Estimated by a model fitted to DFT

P63/mmc C(0001) on Fm-3m GeTe(111) was studied in ML-predicted r2SCAN+rVV10 (remark: this method failed a lab check: work of separation), where its work of separation equals 0.28 J/m². a hexagonal magnesium diboride (0001)/fcc aluminum(110) junction was studied in ML-predicted r2SCAN+rVV10, where its work of separation equals 3.3 J/m².